ML estimates:

Rb7Y21Sn2S34Cl6 (C2/m) / ML-r2SCAN+rVV10 / effective mass of electrons 1.13 m₀